{"compound": "Ga5Si", "space_group": "#166", "system": "neutral silicon monovacancy, Si-rich regime", "method": "ML-r²SCAN", "defect formation energy [eV]": 0.10}
{"compound": "Al2Zn28Ir3Au4", "space_group": "#51", "system": "neutral iridium monovacancy, Ir-rich regime", "method": "ML-r²SCAN", "defect formation energy [eV]": 1.78}
{"compound": "CuSb2Se6", "space_group": "P-31m", "system": "neutral Se vacancy, Se-rich", "method": "ML-r2SCAN+D4", "defect formation energy [eV]": 0.58}
{"compound": "Rh5In3", "space_group": "#57", "system": "neutral rhodium monovacancy, Rh-rich regime", "method": "ML-r²SCAN", "defect formation energy [eV]": 0.49}
{"compound": "Cs4Ho3BiTe8", "space_group": "#166", "system": "neutral cesium monovacancy, Cs-rich regime", "method": "ML-r2SCAN+rVV10", "defect formation energy [eV]": 3.13}
{"compound": "Na3Y3(BO3)4", "space_group": "#186", "system": "neutral yttrium monovacancy, Y-rich regime", "method": "ML-r²SCAN", "defect formation energy [eV]": 14.33}
{"compound": "Ca5Zr2Pd17", "space_group": "#35", "system": "neutral palladium monovacancy, Pd-rich regime", "method": "ML-r²SCAN", "defect formation energy [eV]": 0.75}
{"compound": "CaTi2SnP4O16", "space_group": "#15", "system": "neutral calcium monovacancy, Ca-rich regime", "method": "ML-r²SCAN", "defect formation energy [eV]": 8.65}
{"compound": "ScAlSn", "space_group": "#63", "system": "neutral tin monovacancy, Sn-rich regime", "method": "ML-r²SCAN", "defect formation energy [eV]": 1.49}
{"compound": "Fe3MnO8", "space_group": "#3", "system": "neutral oxygen monovacancy, O-rich regime", "method": "ML-r²SCAN", "defect formation energy [eV]": 0.92}
{"compound": "IrCO5", "space_group": "#62", "system": "neutral carbon monovacancy, C-rich regime", "method": "ML-r2SCAN+U", "defect formation energy [eV]": 6.64}
{"compound": "Sr7Ir6O19", "space_group": "#12", "system": "neutral oxygen monovacancy, O-rich regime", "method": "ML-r²SCAN", "defect formation energy [eV]": 2.86}
{"compound": "Ba2Ca2As2O", "space_group": "#146", "system": "neutral arsenic monovacancy, As-rich regime", "method": "ML-r²SCAN", "defect formation energy [eV]": 4.10}
{"compound": "Zr6N", "space_group": "#164", "system": "neutral nitrogen monovacancy, N-rich regime", "method": "ML-r²SCAN", "defect formation energy [eV]": 4.15}
{"compound": "Y8GaAs3Se4", "space_group": "#166", "system": "neutral selenium monovacancy, Se-rich regime", "method": "ML-r²SCAN", "defect formation energy [eV]": 4.89}
{"compound": "Ba3Mo16O23", "space_group": "#65", "system": "neutral barium monovacancy, Ba-rich regime", "method": "ML-r²SCAN", "defect formation energy [eV]": 5.33}
{"compound": "AcCeAs3", "space_group": "#186", "system": "neutral cerium monovacancy, Ce-rich regime", "method": "ML-r²SCAN", "defect formation energy [eV]": 6.11}
{"compound": "ZnSnP14", "space_group": "P21", "system": "neutral Sn vacancy, Sn-rich", "method": "ML-r²SCAN", "defect formation energy [eV]": 1.96}
{"compound": "La3Y2Si5", "space_group": "C2/c", "system": "neutral La vacancy, La-rich", "method": "ML-r²SCAN", "defect formation energy [eV]": 3.13}
{"compound": "CZGeS", "space_group": "#31", "system": "neutral zinc monovacancy, Zn-rich regime", "method": "ML-r²SCAN", "defect formation energy [eV]": 2.02}
{"compound": "PbTcO3", "space_group": "#194", "system": "neutral oxygen monovacancy, O-rich regime", "method": "ML-r²SCAN", "defect formation energy [eV]": 3.79}
{"compound": "SrNbF6", "space_group": "#166", "system": "neutral strontium monovacancy, Sr-rich regime", "method": "ML-r²SCAN", "defect formation energy [eV]": 4.84}
{"compound": "C14H14CdCl2N2O", "space_group": "#2", "system": "neutral oxygen monovacancy, O-rich regime", "method": "ML-r²SCAN", "defect formation energy [eV]": 3.12}
{"compound": "SnWO3", "space_group": "#14", "system": "neutral oxygen monovacancy, O-rich regime", "method": "ML-r2SCAN+rVV10", "defect formation energy [eV]": 4.78}
{"compound": "Ba5Bi2O10", "space_group": "Cc", "system": "neutral O vacancy, O-rich", "method": "ML-HSE", "defect formation energy [eV]": 1.10}
{"compound": "BaYIn2Cu4Se8", "space_group": "P31m", "system": "neutral Se vacancy, Se-rich", "method": "ML-r2SCAN+rVV10", "defect formation energy [eV]": 1.75}
{"compound": "Ca2Zn2Ga", "space_group": "#15", "system": "neutral calcium monovacancy, Ca-rich regime", "method": "ML-r²SCAN", "defect formation energy [eV]": 1.96}
{"compound": "YBiO4", "space_group": "#13", "system": "neutral oxygen monovacancy, O-rich regime", "method": "ML-r²SCAN", "defect formation energy [eV]": 1.12}
{"compound": "USbSe4", "space_group": "#12", "system": "neutral uranium monovacancy, U-rich regime", "method": "ML-r²SCAN", "defect formation energy [eV]": 6.26}
{"compound": "Ca3Ta2Al4V2", "space_group": "#156", "system": "neutral aluminum monovacancy, Al-rich regime", "method": "ML-r²SCAN", "defect formation energy [eV]": 2.12}
{"compound": "Co4Ga3Ge", "space_group": "I4/mmm", "system": "neutral Ge vacancy, Ge-rich", "method": "ML-r²SCAN", "defect formation energy [eV]": 0.36}
{"compound": "Ni2TiTe3", "space_group": "P21/m", "system": "neutral Ti vacancy, Ti-rich", "method": "ML-r²SCAN", "defect formation energy [eV]": 3.62}